This document contains no calculations or measurements, only machine-learned estimates of what each named method would give. Some random noise has been added.

We consider As occupying one Si site placed at the ScNi$_2$Ga-on-Si(100) interface (remark: an idealized interface), for which the ML-r²SCAN bulk-to-interface segregation energy is -0.5 eV.
Entry for the Ta_i defect at the junction of Mo (bcc) and Ge(110) (remark: an idealized interface): ML-r²SCAN minimum segregation energy (interface minus semiconductor interior, at the most favourable site) = -3.8 eV.
Within the ML-r²SCAN approximation, the bulk-to-interface segregation energy for the Sn_Si substitutional defect sitting between the Cd (hcp) film and the Si(111) surface (remark: an idealized interface) takes the value -0.6 eV.
ML-r²SCAN best-site segregation energy for the As-on-Ge substitution at the junction of Ru$_2$Si and Ge(111) (remark: an idealized interface): -0.95 eV.
System: one N atom in an interstitial position at the interface between Er$_5$Si$_3$ and Si(111) (remark: an idealized interface); functional: ML-r²SCAN; best-site segregation energy (interface minus semiconductor interior): about -3.8 eV.
In ML-r²SCAN, the dopant segregation energy associated with a single Mn interstitial in the interfacial region of Ca/SiGe(100) (remark: an idealized interface) is -0.78 eV.
The table lists the ML-r²SCAN interfacial segregation energy (energy at the preferred interface site, taking the semiconductor interior as zero) for an interface between V (bcc) and Si(110) containing the Pd_i defect (remark: an idealized interface) as -2.0 eV.
The value we adopt for the ML-r²SCAN minimum segregation energy (interface minus semiconductor interior, at the most favourable site) of the Co_i defect at the junction of IrGe and Ge(110) (remark: an idealized interface) is -2.4 eV.
The value we adopt for the ML-r²SCAN minimum segregation energy (interface minus semiconductor interior, at the most favourable site) of one Nb atom in an interstitial position at the interface between HfSi (FeB type) and SiGe(110) (remark: an idealized interface) is -2.50 eV.
For the Ta interstitial at an interface site in the amorphous Hf$_{0.9}$Si$_{0.1}$O$_{1.45}$N$_{0.36}$/SiGe(100) stack (remark: an idealized interface; a learned potential made the glass), the ML-r²SCAN best-site segregation energy is -3.7 eV.
If you need the interfacial segregation energy for the Ta_i defect at the interface of amorphous SiO$_{1.22}$N$_{0.52}$ on Si(100) (remark: an idealized interface; a learned potential made the glass), ML-r²SCAN gives -0.1 eV.
ML-r²SCAN | Sb at a site normally held by Ge placed at the C$_{49}$-TiSi$_2$-on-Ge(100) interface (remark: an idealized interface) | solute segregation energy (energy with the dopant at its preferred interface site less that with it in the semiconductor) | -1.2 eV
